Machine-learning estimates, not calculations

wurtzite AlN (space group P63mc), Mn on Al's site next to Sn on Al's site by ML-HSE06 (remark: shallow levels aren't counted) => thermodynamic +1/0 level above the valence band 1.78 eV
wurtzite GaN (space group P63mc), complex of an O atom occupying a N site and Ta substituting for Ga by estimated HSE06 => equilibrium binding energy at mid-gap -1.3 eV
Al2O3 (space group C2/m), Te migration by the vacancy mechanism, θ-phase, on O's site, paired with a vacancy of O, charge +2 by ML-predicted r2SCAN => migration barrier 2.95 eV
3C-GaP, nearest-neighbour configuration of an extra H atom between lattice sites and the Be-on-Ga substitution by estimated HSE06 (remark: shallow levels aren't counted) => ε(0/-2) referenced to the valence band edge 1.92 eV